Surrogate-model predictions

We ran ML-estimated HSE06 on the Mn_Ga-Cl_i complex in α-GaN (remark: shallow levels aren't counted) and found that its +2/+1 charge-state transition energy above the VBM is 0.26 eV.
We ran ML-predicted HSE06 on the Fe_i defect in the first coordination shell of substitutional Cl on the O site in monoclinic ZrO2 (remark: shallow levels aren't counted) and found that its thermodynamic +5/+4 level above the valence band is 0.11 eV.
We ran ML-HSE06 on a complex of Ca at a site normally held by Zr and a single O interstitial at nearest-neighbour separation in HfZrO4 (Pc) (an ordered alloy) (remark: shallow levels aren't counted) and found that its transition level above valence band (-2/-4) is 2.55 eV.
When Nb substituting for Al beside F replacing an O atom in theta-Al2O3 is calculated with ML-HSE06 (remark: shallow levels aren't counted), the energy of the 0/-1 transition above the valence band top is 5.6 eV.
When interstitial Cr next to interstitial Cu in rock-salt MgO is calculated with surrogate HSE06 (remark: shallow levels aren't counted), the transition level above valence band (+3/+2) is 2.76 eV.
We ran surrogate HSE06 on a single Be atom replacing Si immediately neighbouring the Mn_i defect in beta-Si3N4 (P63/m) (remark: shallow levels aren't counted) and found that its +1/0 ionization level above the VBM is 1.12 eV.
When the nearest-neighbour configuration of a single Co interstitial and the F_O substitutional defect in ferroelectric orthorhombic HfO2 is calculated with surrogate HSE06 (remark: shallow levels aren't counted), the position of the 0/-2 level above the VBM is 5.3 eV.
When the As_O-Ba_Zn pair in crystalline InGaZnO4, with Ga and Zn ordered in rows is calculated with ML-estimated HSE06 (remark: shallow levels aren't counted), the ε(+3/+2) above the valence band maximum is 1.38 eV.
We ran ML-HSE06 on a Sn_Si substitution beside a La_Hf substitution in HfSiO4 (I41/amd) (remark: shallow levels aren't counted) and found that its -1/-3 level relative to the VBM is 5.93 eV.
We ran surrogate HSE06 on Mo on Ga's site next to N on O's site in β-Ga2O3 (remark: shallow levels aren't counted) and found that its transition level for 0/-1 relative to the VBM is 3.9 eV.
We ran surrogate HSE06 on a Li atom occupying a Zn site paired with an extra, interstitial Cr atom in zinc-blende ZnSe (F-43m) (remark: shallow levels aren't counted) and found that its E(+1/0) − E_VBM is 1.03 eV.
We ran estimated HSE06 on the Ge_C substitutional defect and In substituting for Si on neighbouring sites in 4H-SiC (P63mc) (remark: shallow levels aren't counted) and found that its position of the 0/-1 level above the VBM is 1.17 eV.